Q: What does ML-r2SCAN meta-GGA give for Fe2Ni2Ge3O11(2 1 -2) (space group P1) (from the bulk band edges)?
A: The ionization potential is 7.21 eV.

Q: What does ML-HSE06 hybrid DFT give for the (010) surface of Ni3BaO4 (space group Pmn21) (from the bulk band edges)?
A: The ionization potential is 4.71 eV.

Task: estimate the ML-HSE06 hybrid DFT result for Cd4OS3(11-20) (space group R3m) (from the bulk band edges).
Answer: ionization potential 6.62 eV

Q: What does ML-r2SCAN+U give for the (1 0 0) facet of ScMnO(AsO4) (space group P-1) (from the bulk band edges)?
A: The ionization potential is 5.74 eV.

Q: What does ML-r2SCAN meta-GGA give for the (010) surface of LiSiPS (space group Pca21) (from the bulk band edges)?
A: The ionization potential is 5.36 eV.

Task: estimate the ML-HSE06 hybrid DFT result for the (311) surface of NpTl10Se6NO6 (space group Fm-3) (from the bulk band edges).
Answer: ionization potential 4.90 eV

Task: estimate the ML-r2SCAN meta-GGA result for the (011) surface of Ca2GeO4 (space group P21/c) (from the bulk band edges).
Answer: ionization potential 6.33 eV

Task: estimate the ML-r2SCAN meta-GGA result for SrMgSi2P4(1 0 0) (space group I-4) (from the bulk band edges).
Answer: ionization potential 5.36 eV

Q: What does ML-r2SCAN meta-GGA give for bismuth orthoniobate(1 1 -1) (space group P2/c) (from the bulk band edges)?
A: The ionization potential is 6.72 eV.

Task: estimate the ML-HSE06 hybrid DFT result for Dy4Bi2Mo6O27(0 1 0) (space group P2/c) (from the bulk band edges) (remark: 4f levels left out).
Answer: ionization potential 8.22 eV

Task: estimate the ML-HSE06 hybrid DFT result for Cs2Mn(SN4)2·6H2O(1 0 -2) (space group P2_1/c) (from the bulk band edges).
Answer: ionization potential 5.33 eV

Task: estimate the ML-HSE06 hybrid DFT result for praseodymium orthoborate(0 0 1) (space group P-1) (from the bulk band edges) (remark: 4f levels left out).
Answer: ionization potential 6.84 eV